Estimates for ideal, clean interfaces

* tetragonal ZrS(001) on a cubic TiNiSn(100) substrate: ML-estimated r2SCAN+rVV10 (remark: this method failed a lab check: work of separation) separation work 1.58 J/m^2
* P42/mnm Ti2N(110) on P63/mmc Sr(0001): ML-estimated r2SCAN+rVV10 separation work 1.56 J/m^2
* orthorhombic Mo₂C(010) on a cubic CoSi(111) substrate: ML-estimated r2SCAN+rVV10 separation work 4.46 J/m^2
* cubic ZrC(100) on a scheelite CaWO₄(001) substrate: ML-estimated r2SCAN+rVV10 (remark: this method failed a lab check: work of separation) separation work 0.72 J/m^2
* rhombohedral RbLaO₂(0001) on a cubic Si(100) substrate: ML-estimated r2SCAN+rVV10 separation work 0.57 J/m^2
* rhombohedral SrSn₂As₂(0001) on a cubic GaP(110) substrate: ML-estimated r2SCAN+rVV10 (remark: this method failed a lab check: work of separation) separation work 0.51 J/m^2
* rhombohedral Sb(01-15) on a C40 TaGe₂(0001) substrate: ML-estimated r2SCAN+rVV10 separation work 1.28 J/m^2
* Re(0001) on top of Al-terminated Ti₂AlC(0001): ML-estimated r2SCAN+rVV10 (remark: this method has passed no lab check, and failed one on pairs that react) ideal work of separation (W_sep) 4.18 J/m^2